Crystal  Symmetry  Theory  CBM effective mass [m_e]
triclinic Rb2OsI4F2  #2  ML-r²SCAN+rVV10  15.6
In4H12AgNS5  Cc  ML-r²SCAN+rVV10  0.44
FeGa6CrO12  C2/c  ML-r²SCAN+U+rVV10  19.6
triclinic C14H20N2O10  #2  ML-r²SCAN+rVV10  6.3
Bi3W4O16F  P-1  ML-DFT-r2SCAN  2.60
monoclinic K3NpSb2Te6  #12  ML-r²SCAN+rVV10  0.91
rhombohedral CsSmTeS  #160  ML-r²SCAN+rVV10  0.49
orthorhombic barium aluminum phosphide Ba3AlP3  #64  ML-DFT-r2SCAN  0.64